These calculated values have been blurred a little, so none is exact.

Estimated partition energy (inside Al0.5Ga0.5As less inside GaAs) for the Fe-for-Al or Fe-for-Ga substitution at the heterointerface of Al0.5Ga0.5As on (001)-oriented GaAs (at a coverage of 1.56 × 10¹⁴ atoms cm⁻²) (approximate HSE06 hybrid DFT): -0.11 eV.
The value we adopt for the approximate HSE06 hybrid DFT partition energy (inside Ge less inside Si0.25Ge0.75) of As substituting for Ge or Si at the interface of Ge grown on Si0.25Ge0.75(001) (at a coverage of 1.59 × 10¹⁴ atoms cm⁻²) (remark: the alloy is an ordered stand-in) is about -0.14 eV.
Question: For O in an interfacial interstitial site of the GaAs/Ge(110) heterostructure (at a coverage of 1.46 × 10¹⁴ atoms cm⁻²), what is the partition energy (inside GaAs less inside Ge) in approximate r2SCAN meta-GGA? Answer: 0.58 eV.
If approximate r2SCAN meta-GGA is used for the Ge/Si(001) heterojunction with B on an interfacial Ge or Si site (at a coverage of 1.69 × 10¹⁴ atoms cm⁻²), the resulting partition energy (inside Ge less inside Si) is about -0.47 eV.
The partition energy (inside Si0.75Ge0.25 less inside Si) obtained with approximate r2SCAN meta-GGA for S_Ge or S_Si at the Si0.75Ge0.25/Si(001) interface (at a coverage of 1.69 × 10¹⁴ atoms cm⁻²) (remark: the alloy is an ordered stand-in) is -0.19 eV.
The partition energy (inside Si0.5Ge0.5 less inside Si) that approximate r2SCAN meta-GGA assigns to Zn_Ge or Zn_Si at the Si0.5Ge0.5/Si(001) interface (at a coverage of 1.69 × 10¹⁴ atoms cm⁻²) (remark: the alloy is an ordered stand-in) is about -0.50 eV.
Method: approximate HSE06 hybrid DFT; property: partition energy (inside Ge less inside Si); structure: the Ge/Si(110) heterojunction with P on an interfacial Ge or Si site (at a coverage of 1.59 × 10¹⁴ atoms cm⁻²); value: 0.08 eV.
Our approximate HSE06 hybrid DFT estimate of the partition energy (inside Si0.5Ge0.5 less inside Ge) for H as an interstitial at the interface of Si0.5Ge0.5 on Ge(001) (1.55×10¹⁴ per cm²) (remark: the alloy is an ordered stand-in) is about -0.24 eV.
For the partition energy (inside Si less inside Si0.75Ge0.25) of S substituting for Ge or Si at the Si/Si0.75Ge0.25(001) interface (at a coverage of 1.66 × 10¹⁴ atoms cm⁻²) (remark: the alloy is an ordered stand-in), approximate r2SCAN meta-GGA yields 0.1 eV.
For O_i at the Ge/Si0.25Ge0.75(001) heterointerface (at a coverage of 1.59 × 10¹⁴ atoms cm⁻²) (remark: the alloy is an ordered stand-in), the partition energy (inside Ge less inside Si0.25Ge0.75) expected from approximate r2SCAN meta-GGA is about 1.79 eV.
With exchange and correlation described by approximate r2SCAN meta-GGA, the partition energy (inside Al0.25Ga0.75N less inside GaN) for interstitial H at the Al0.25Ga0.75N/GaN(0001) interface (at a coverage of 2.85 × 10¹⁴ atoms cm⁻²) is about -0.04 eV.
Evaluating the partition energy (inside In0.5Al0.5P less inside In0.5Ga0.5P) for Bi replacing P at the interface between In0.5Al0.5P and the In0.5Ga0.5P(001) substrate (at a coverage of 1.55 × 10¹⁴ atoms cm⁻²) with approximate HSE06 hybrid DFT gives 0.26 eV.
Checked the approximate HSE06 hybrid DFT partition energy (inside In0.25Ga0.75As less inside GaAs) for the Be-for-Ga or Be-for-In substitution at the heterointerface of In0.25Ga0.75As on (001)-oriented GaAs (at a coverage of 1.56 × 10¹⁴ atoms cm⁻²) and got -0.07 eV.
Next is In in place of Al or Ga at the interface of AlN on GaN(0001) (2.85×10¹⁴ per cm²), where approximate HSE06 hybrid DFT puts the partition energy (inside AlN less inside GaN) at -0.10 eV.
Based on approximate HSE06 hybrid DFT, the partition energy (inside In0.25Ga0.75N less inside GaN) for interstitial F at the In0.25Ga0.75N/GaN(0001) interface (at a coverage of 2.85 × 10¹⁴ atoms cm⁻²) is estimated at about -0.70 eV.
For a system consisting of Fe in place of Ga or In at the interface of In0.25Ga0.75As on GaAs(001) (1.56×10¹⁴ per cm²), the approximate HSE06 hybrid DFT partition energy (inside In0.25Ga0.75As less inside GaAs) is about -0.05 eV.
For Te_Ge or Te_Si at the Si0.5Ge0.5/Si(001) interface (at a coverage of 1.69 × 10¹⁴ atoms cm⁻²) (remark: the alloy is an ordered stand-in), approximate r2SCAN meta-GGA gives the partition energy (inside Si0.5Ge0.5 less inside Si) as about 0.1 eV.
Going by approximate HSE06 hybrid DFT, the partition energy (inside Si0.75Ge0.25 less inside Si) for Mg in place of Ge or Si at the interface of Si0.75Ge0.25 on Si(001) (1.69×10¹⁴ per cm²) (remark: the alloy is an ordered stand-in) should be about -0.3 eV.
